Machine-learning estimates for possibly hypothetical materials (not first-principles results).

formula  symmetry  theory  C11 [GPa]
Cs2UF6  P-62m  ML-r2SCAN+U  64
cobalt iron telluride CoFe$_{3}$Te$_{4}$  Cm  ML-r²SCAN  50
intermetallic VCuCoSc  F$\bar{4}$3m  ML-r²SCAN  178
BaCoSi  Pnma  ML-r²SCAN  73
intermetallic Pd$_{4}$Zn$_{2}$InBi  I4mm  ML-r²SCAN  159
magnesium calcium fluoride MgCa$_{3}$F$_{8}$  Pm$\bar{3}$m  ML-r²SCAN  167
platinum tin sulfide PtSn$_{3}$S$_{6}$  P$\bar{6}$m2  ML-r2SCAN+rVV10  123
gold sulfide Au$_{5}$S$_{6}$  P4/mmm  ML-r2SCAN+rVV10  68
Nb$_{4}$Ga$_{2}$Cu$_{3}$Pb$_{2}$O$_{20}$  C2/m  ML-r²SCAN  320
CeCoCu$_{8}$GeC  C2  ML-r²SCAN  203
lanthanum barium titanium silicide La$_{2}$Ba$_{4}$TiSi$_{3}$  P$\bar{4}$m2  ML-r²SCAN  52
LaZn$_{2}$PN$_{4}$  I$\bar{4}$2m  ML-r²SCAN  296
Mg6Ge5  Ibam  ML-r²SCAN  100
Sc3Hf2In3  Immm  ML-r²SCAN  119
Rb6Hf4FeS8O3  Cmmm  ML-r2SCAN+rVV10  109
CoGe$_{10}$Ir  P321  ML-r²SCAN  189
lithium bismuth oxide LiBiO$_{2}$  I222  ML-r²SCAN  80
Mg6ZnIn  I4/mmm  ML-r²SCAN  62
SrMgAgGa  R3m  ML-r²SCAN  88
CsK3S2  P-4m2  ML-r2SCAN+rVV10  38
intermetallic BaSr$_{2}$CaAg  P4/mmm  ML-r²SCAN  30
Ca$_{3}$Ga$_{4}$Ge$_{2}$Pd$_{3}$Au$_{2}$  P1  ML-r²SCAN  118
intermetallic CaRhBi$_{2}$  P4$_{2}$/n  ML-r²SCAN  82
Ti6NiCu  I4/mmm  ML-r²SCAN  185